Estimates from a network trained on simulations for possibly hypothetical materials:

Within ML-G0W0 with spin-orbit coupling, Ag3VS4 in P-43m is found to have an estimated E_gap of 2.07 eV.
LiTaSeS6 in C222 was studied in ML-HSE06, where its estimated E_gap equals 1.81 eV.
Within ML-HSE06, Ra3CrHf2O9 in C2/m is found to have an estimated E_gap of 2.02 eV.
C5H9GdN2O8 in C2221 was studied in ML-HSE06, where its estimated E_gap equals 6.46 eV.
Within ML-HSE06, Cs3RbNa2As2 in P3m1 is found to have an estimated E_gap of 0.73 eV.
Sc6Ti6ON10 in C2/m was studied in ML-HSE06, where its estimated E_gap equals 0.00 eV.
Within ML-DD-RSH-CAM with spin-orbit coupling, RaBa3Al8O16 in I4/mmm is found to have an estimated E_gap of 7.36 eV.
Within ML-HSE06, Rb2Ca2Tl2Br3Cl9 in C2/c is found to have an estimated E_gap of 3.06 eV.
YPd5Al in P4/mmm was studied in ML-HSE06, where its estimated E_gap equals 0.00 eV.
CuInZrS3 in P21/m was studied in ML-HSE06, where its estimated E_gap equals 1.16 eV.
ScSiTe4 in P-1 was studied in ML-HSE06, where its estimated E_gap equals 0.86 eV.
Within ML-DD-r2SCANH, GdTaO4 (gadolinium tantalate) in C2/c is found to have an estimated E_gap of 6.61 eV.
LaBiSe3 in P21/c was studied in ML-HSE06, where its estimated E_gap equals 1.67 eV.
Within ML-DD-RSH-CAM with spin-orbit coupling, CdSb2Br2 in R-3m is found to have an estimated E_gap of 1.48 eV.
Within ML-HSE06, K3La3NpS8 in R-3m is found to have an estimated E_gap of 2.82 eV.
LaRhSeP2 in P4/nmm was studied in ML-HSE06, where its estimated E_gap equals 0.00 eV.
Hf15Te16 in I4mm was studied in ML-HSE06, where its estimated E_gap equals 0.00 eV.
LiWV2S4 in P3m1 was studied in ML-HSE06, where its estimated E_gap equals 0.30 eV.
Within ML-HSE06, Cu5InTe4 in P-1 is found to have an estimated E_gap of 0.11 eV.
MgTl2Sn7O12 in C2/m was studied in ML-HSE06, where its estimated E_gap equals 1.85 eV.
Tl3HSe2O8 in C2/m was studied in ML-HSE06, where its estimated E_gap equals 4.65 eV.
Ge2Zn3Se5 in C2 was studied in ML-G0W0@HSE06 with spin-orbit coupling, where its estimated E_gap equals 1.80 eV.
Sn2MoO4 in Pbcn was studied in ML-HSE06, where its estimated E_gap equals 1.00 eV.
LaCl5 in P2/m was studied in ML-HSE06, where its estimated E_gap equals 3.86 eV.